Surrogate-model predictions

estimated r2SCAN+rVV10 run on 413 MAX phase AlTi4N3 (0001)/tetragonal HfSiS (001) finished: ideal work of separation = 3.03 J m-2
estimated r2SCAN+rVV10 run on trigonal Ti3O (0001)/hexagonal Li3P (10-10) (remark: this method failed a lab check: work of separation) finished: ideal work of separation = 1.66 J m-2
estimated r2SCAN+rVV10 run on P4/mbm RbAlF4(100) on F-43m InSb(100) finished: ideal work of separation = 0.4 J m-2
estimated r2SCAN+rVV10 run on antiperovskite Na3OCl (110)/hexagonal GaS (0001) finished: ideal work of separation = 0.3 J m-2
estimated r2SCAN+rVV10 run on Pnma MoGe2(001) on I4/m Nb4N5(100) finished: ideal work of separation = 2.26 J m-2
estimated r2SCAN+rVV10 run on Cmce Ga(001) on P-3m1 Mg3Sb2(0001) (remark: this method failed a lab check: work of separation) finished: ideal work of separation = 1.1 J m-2
estimated r2SCAN+rVV10 run on trigonal SiTe2 (0001)/orthorhombic ScAlN2 (010) [wurtzite (10-10)] (remark: this method failed a lab check: work of separation) finished: ideal work of separation = 0.96 J m-2
estimated r2SCAN+rVV10 run on kesterite Cu2ZnSnS4 (100)/orthorhombic KCuO2 (010) finished: ideal work of separation = 0.19 J m-2
estimated r2SCAN+rVV10 run on rhombohedral LaAlO3 (01-12)/rhombohedral KPrO2 (10-14) finished: ideal work of separation = 1.11 J m-2
estimated r2SCAN+rVV10 run on hexagonal Ti (0001)/fcc Pt (111) finished: ideal work of separation = 6.42 J m-2
estimated r2SCAN+rVV10 run on β-Mn-type Mo3Al2C (100)/cubic TaC (100) finished: ideal work of separation = 3.51 J m-2
estimated r2SCAN+rVV10 run on cubic BaSnO3 (100)/tetragonal BaSrTi2O6 (110) [perovskite (100)] finished: ideal work of separation = 2.69 J m-2
estimated r2SCAN+rVV10 run on F-43m TiPtSn(110) on F-43m AlP(110) finished: ideal work of separation = 1.76 J m-2
estimated r2SCAN+rVV10 run on hexagonal MoSe2 (0001)/rhombohedral KYS2 (10-14) finished: ideal work of separation = 0.32 J m-2
estimated r2SCAN+rVV10 run on tetragonal MnF2 (100)/chalcopyrite CaGeN2 (110) finished: ideal work of separation = 1.11 J m-2
estimated r2SCAN+rVV10 run on P213 RhSi(100) on Fm-3m ZrB12(100) finished: ideal work of separation = 2.62 J m-2